# Values estimated by a neural network for materials that may not exist (not simulated directly)

Ca5Sn2As6 (Pbam), (100) surface, from the bulk band edges by ML-r2SCAN+rVV10 -> E_vac − E_VBM 3.18 eV
Fe3Ag13 (#38) by ML-r²SCAN -> Drude plasma energy ħΩ_p 5.19 eV
amorphous SiO2/HfO2 with a mixed-oxide dipole layer (75% Ti, 25% Po) by ML-r²SCAN (remark: a learned potential made the glass; this method failed a lab check; the HfO2 is largely crystalline) -> change in threshold voltage -0.568 V
BeS (110) with a VP (10-10) overlayer by ML-r2SCAN+rVV10 with HSE06 band edges (remark: this method failed a lab check) -> electron Schottky barrier 1.61 eV
Ba6Hg3Te2W4Se15 (#11) by ML-G0W0 with spin-orbit coupling -> predicted energy band gap 1.37 eV
amorphous SiO2/HfO2 with a mixed-oxide dipole layer (75% P, 25% Y) by ML-r²SCAN (remark: a learned potential made the glass; this method failed a lab check; the HfO2 is largely crystalline) -> change in threshold voltage -0.414 V
KGaGe (#129) by ML-r²SCAN (remark: without LO-TO splitting) -> maximum zone-center phonon frequency (no LO-TO splitting) 229 cm⁻¹
Sb4Bi (01-12) (#166) by ML-r²SCAN -> vacuum work function 4.26 eV